amorphous ZrTeSe (atomic ratio Zr:Te:Se = 66:7:27) / ML-r2SCAN+rVV10 (remark: a learned potential made the glass) / material density 6.42 g/cc
Fr4SF2 in Cmmm / ML-r2SCAN+rVV10 / estimated band-gap energy 1.43 eV
Ag₃Sn in Pm3̄m, point defect V_Sn⁰, Sn-rich chemical potentials / ML-r2SCAN meta-GGA / energy of formation 0.60 eV
In0.4375Ga0.5625As0.75P0.25/AlAs0.5625Sb0.4375 on Si0.75Ge0.25(001) / ML-HSE06 with spin–orbit coupling (remark: this method failed a lab check) / band offset CBM(AlAs₀.₅₆₂₅Sb₀.₄₃₇₅) − CBM(In₀.₄₃₇₅Ga₀.₅₆₂₅As₀.₇₅P₀.₂₅) 0.09 eV
P3121 Te(10-10) on Pnma CaTiO3(001), fit 2 / ML-r2SCAN+rVV10 with HSE06 band edges / band offset VBM(Te) − VBM(CaTiO₃) 2.66 eV
Al(110) contact to 1L BiOCl / ML-r2SCAN+rVV10 with HSE06 band edges (remark: this method failed a lab check) / Schottky barrier Φ_n -0.41 eV
Ag₄Zn₃Al(210) slab in I4/mmm / ML-r2SCAN meta-GGA / surface energy per unit area 1.01 J/m²
amorphous GeP (atomic ratio Ge:P = 59:41) / ML-r2SCAN with HSE06's shift (remark: a learned potential made the glass; this method failed a lab check) / estimated Tauc gap 0.66 eV
amorphous La–Si–Ga–O (18.1 at.% La, 11.3 at.% Si, 8.3 at.% Ga and 62.3 at.% O) / ML-r2SCAN meta-GGA (remark: a learned potential made the glass) / ε(0) 15.4
YPO₄(100)–Mo(110) interface / ML-r2SCAN+rVV10 with HSE06 band edges / Schottky barrier Φ_n 3.29 eV
KHf₄Ta₂N₉(112̄) slab in C2/m / ML-r2SCAN meta-GGA / ionisation energy 4.76 eV
RbMg₂ScCd₂Se₆(001) slab in P1̄ / ML-r2SCAN meta-GGA / ionisation energy 3.27 eV